# Predictions of a model fitted to DFT for materials that may not exist

ML-r2SCAN run on Re₅Ag₂₀As₁₂P₈ (I4̄), (101) slab finished: electron work function = 4.8 eV